ML-r2SCAN+rVV10 predicts that amorphous 88.9ZrO2-11.1Ta2O5 (mol%) (remark: a learned potential made the glass) has a ΔE_f of -3.53 eV per atom.
ML-r2SCAN+rVV10 predicts that amorphous Hf14Zr78Se8 (remark: a learned potential made the glass) has a ΔE_f of -0.14 eV per atom.
ML-r2SCAN+rVV10 predicts that amorphous W62Al25Hf13 oxide (remark: a learned potential made the glass) has a ΔE_f of -2.57 eV per atom.
ML-r2SCAN+rVV10 gives amorphous Si50C24B14N12 at 2.721 g/cm³ (remark: a learned potential made the glass) a ΔE_f of -0.02 eV per atom.
ML-r2SCAN+rVV10 predicts that amorphous 38.2Ta2O5-24.4Al2O3-37.4TiO2 (mol%) (remark: a learned potential made the glass) has a ΔE_f of -3.13 eV per atom.
ML-DFT-r2SCAN predicts that amorphous Zr54Al25Si21 (remark: a learned potential made the glass) has a ΔE_f of -0.48 eV per atom.
ML-r2SCAN+rVV10 predicts that amorphous Hf0.76B0.17Si0.07O1.101N0.542 (remark: a learned potential made the glass) has a ΔE_f of -2.80 eV per atom.
ML-r2SCAN+rVV10 gives amorphous Si38Nb62 (remark: a learned potential made the glass) a ΔE_f of -0.40 eV per atom.
ML-r2SCAN+rVV10 predicts that amorphous 56.2Nb2O5-43.8TiO2 (mol%) (remark: a learned potential made the glass) has a ΔE_f of -2.96 eV per atom.
ML-r2SCAN+rVV10 predicts that amorphous 73In2O3-20Ga2O3-7Y2O3 (mol%) (remark: a learned potential made the glass) has a ΔE_f of -1.96 eV per atom.
ML-r2SCAN+rVV10 gives amorphous 51TiO2-40SiO2-9ZrO2 (mol%) (remark: a learned potential made the glass) a ΔE_f of -3.17 eV per atom.
ML-r2SCAN+rVV10 gives amorphous 45ZnO-30.4WO3-19.9SiO2-4.7In2O3 (mol%) (remark: a learned potential made the glass) a ΔE_f of -2.15 eV per atom.
ML-r2SCAN+rVV10 gives amorphous Si13Zn25Se62 (remark: a learned potential made the glass) a ΔE_f of -0.49 eV per atom.
ML-r2SCAN+rVV10 predicts that amorphous Sr43Si30Ni27 oxide (remark: a learned potential made the glass) has a ΔE_f of -2.90 eV per atom.
ML-r2SCAN+rVV10 predicts that amorphous Si0.66La0.26B0.08O1.619N0.141 (remark: a learned potential made the glass) has a ΔE_f of -2.99 eV per atom.
ML-DFT-r2SCAN predicts that amorphous Fe85Zr15 (remark: a learned potential made the glass) has a ΔE_f of 0.07 eV per atom.
ML-r2SCAN+rVV10 gives amorphous 31.2In2O3-29.8SiO2-28.4ZrO2-10.6Ta2O5 (mol%) (remark: a learned potential made the glass) a ΔE_f of -2.65 eV per atom.
ML-r2SCAN+rVV10 predicts that amorphous 26.6La2O3-30.4ZrO2-27.8HfO2-15.2TiO2 (mol%) (remark: a learned potential made the glass) has a ΔE_f of -3.71 eV per atom.
ML-r2SCAN+rVV10 predicts that amorphous Sb40As34S26 (remark: a learned potential made the glass) has a ΔE_f of 0.01 eV per atom.
ML-r2SCAN+rVV10 predicts that amorphous Ti0.67Mg0.33O0.668N0.668 (remark: a learned potential made the glass) has a ΔE_f of -2.30 eV per atom.
ML-DFT-r2SCAN predicts that amorphous Zr62B32Fe6 (remark: a learned potential made the glass) has a ΔE_f of -0.22 eV per atom.
ML-r2SCAN+rVV10 predicts that amorphous C51N38H11 (mass density 2.243 g cm⁻³) (remark: a learned potential made the glass) has a ΔE_f of -0.10 eV per atom.
ML-r2SCAN+rVV10 gives amorphous Ga40Ge6Se54 (remark: a learned potential made the glass) a ΔE_f of -0.53 eV per atom.
ML-r2SCAN+rVV10 predicts that amorphous Sb22Se78 (remark: a learned potential made the glass) has a ΔE_f of -0.04 eV per atom.